# Machine-learning estimates for possibly hypothetical materials (not simulated directly)

When a film of Pnma PtSi(100) on Pn-3m Cu₂O(110) is calculated with ML-r2SCAN+rVV10 (remark: this method failed a lab check), the work of separation is 2.4 J/m².
When triclinic Li₂SnGeS₄ (P-1, No. 2) (T/K = 300) is calculated with ML-r2SCAN+rVV10, the isotopically pure lattice thermal conductivity is 1.2 W/(m K).
When hexagonal LiSi₃As₃ (P6₃/m, No. 176) is calculated with ML-r2SCAN+rVV10, the mean electron mass is 0.5 m_e.
We ran ML-DFT (r2SCAN) on X1-lutetium orthosilicate (T/K = 300) and found that its isotopically pure lattice thermal conductivity is 3 W/(m K).
When the interface between Be(0001) and rock salt-type MgO(110) is calculated with ML-r2SCAN+rVV10 with HSE06 band edges, the electron barrier is 2.7 eV.
We ran ML-DFT (r2SCAN) on a-S65Ge23Zn12 (remark: a learned potential made the glass) and found that its static dielectric constant is 7.2.
When Pnma PtSi(100) on Pm-3m HoTl(110) is calculated with ML-r2SCAN+rVV10 (remark: this method failed a lab check), the work of separation is 2.9 J/m².
We ran ML-DFT (r2SCAN) on SmNiB4 (Cmmm) and found that its phonon-limited resistivity at 300 K is 27 μΩ cm.